{"formula": "Bi2GeO5", "sg": "Cmc21", "case": "Sn on Bi's site, in the growth that favours it most", "xc": "ML-r²SCAN with HSE06 band edges", "remark": "further charges may be stable", "ΔHf (EF = E_VBM + Eg/2) [eV]": 1.56}
{"formula": "Pb0.5Ba0.5HfO3/SrSn0.75Zr0.25O3 grown on K0.5Na0.5NbO3(001)", "xc": "an ML model of a dielectric-dependent hybrid with spin–orbit coupling", "remark": "this method failed a lab check", "valence band discontinuity ΔEv (positive if higher in Ba0.5Pb0.5HfO3) [eV]": 1.21}
{"formula": "C16H6O8Pb2", "sg": "C2/m", "case": "N on O's site", "xc": "ML-DD-RSH-CAM", "remark": "further charges may be stable", "(+1/0) level relative to the valence band maximum [eV]": 0.97}
{"formula": "Ag2BeZrO4", "sg": "Immm", "case": "neutral O vacancy, O-rich", "xc": "ML-HSE06", "formation enthalpy [eV]": 3.24}
{"formula": "RhRe2Fe2Ba4O15", "sg": "Cmc21", "xc": "ML-HSE06", "estimated VBM–CBM gap [eV]": 1.39}
{"formula": "Ta9Pt2S6", "sg": "P-62m", "case": "V_{Ta}^{0} defect, Ta-rich", "xc": "ML-r2SCAN", "formation enthalpy [eV]": 2.25}
{"formula": "Cu5Se3", "sg": "P-43m", "xc": "ML-HSE06", "estimated VBM–CBM gap [eV]": 0.00}
{"formula": "Ir3Ge7(110) grown on GaGeTe(0001)", "xc": "ML-r²SCAN+rVV10", "remark": "this method failed a lab check", "work of separation per unit area [J/m^2]": 0.51}
{"formula": "CeAs (cerium arsenide)", "sg": "P-6m2", "xc": "ML-HSE06", "estimated VBM–CBM gap [eV]": 0.00}
{"formula": "Sn4PbZnNa2", "sg": "P1", "case": "(010) surface", "xc": "ML-r2SCAN", "valence band maximum below the vacuum level [eV]": 3.84}
{"formula": "film of Ti(0001) on WSi-terminated W5Si3-type W5Si3(110)", "xc": "ML-r²SCAN+rVV10", "remark": "this method failed a lab check", "interface separation energy [J/m^2]": 4.97}
{"formula": "Pnma PtSi(100) on Cmc21 Sr2Nb2O7(010)", "xc": "ML-r²SCAN+rVV10 with HSE06 band edges", "remark": "this method failed a lab check", "electron Schottky barrier [eV]": 0.01}